Estimates, from a fitted model

ML-estimated electronic permittivity
Al2Sb2AsP: 14.2
AuN3 (gold nitride): 5.4
Al0.16Ga0.84N: 4.90
CoBr (cobalt bromide): 4.90
Sr2ZrMo2O10: 3.91
Zr0.9Ti0.1S3 (zirconium titanium sulfide): 7.0
In0.78Ga0.22P (indium gallium phosphide): 9.3
Cs2CaS2 (cesium calcium sulfide): 3.62
TbFO: 3.27
CrTiO3: 6.1
ZnSb2 (zinc antimonide) (I4_122, no. 98): 17.1
Sn2Sb2Te4Se: 37.3
PbCr(PO4)2 (C2/c, no. 15): 3.77
HfTb2CoS2O12: 3.17
K2SrCr10NiS18: 8.4
Yb2CuO4 (ytterbium copper oxide): 5.5